Estimates, from a fitted model

compound | ML-estimated bandgap [electron volts]
Pb₃CoNb₂O₉ 2.3
AgCuAsSe₃ 0.8
RbAl₆Hg₃As₃S₁₇ 2.6
FeH₁₁Cl₂O₆ 3.1
Lu₂Mn₀.₇Si₀.₃NiO₆ 1.8
Cd₀.₅₂Hg₀.₄₈Se 0.70
In₀.₄Al₀.₆As₀.₆P₀.₄ 2.1
LaSe₀.₁S₁.₉ 2.4
K₂In₃Sn₄BiSe₁₅ 1.5
KBi2Br7 2.7
NaYb(PSe₃)₂ 1.3
RbScSe₁.₈S₀.₂O₆ 5.2
Mg0.2014Zn0.8056Te0.945As0.049 2.2
CoCu₃(OCl₂)₂ 2.1
Al0.56In0.0297C0.0003Rh0.41N [P63mc] 1.9
Sb₂S₀.₂Se₂.₈ 1.2
AsHg₃Se₄Cl 2.2
RbWHSSe2 1.5
orthorhombic Pb₀.₁Ba₀.₉Cl₂ [Pnma, orthorhombic] 5.8
K2ZrF4Br2 4.6
Cu₃Sb₀.₃₆Sn₀.₆₄S₄ 1.0
MnC2Cl3F 4.7
Co₃Sb₄(SF)₆ 2.1
Rb3AlC2O7 5.9
rhombohedral Ba₃CdPtS₆ [R3̄c, rhombohedral] 1.9
NbCu3Se0.03S3.97 2.6
KBiTe₂ 0.58
Ba₂TmInTe₅ 1.3
Ni3V0.04P1.96O8 [P21/c] 4.3
Zn₀.₈₅Ge₀.₁₅S 3.0
BaYHf₄N₇ 2.3
BaHoTa₂VO₁₀ 3.0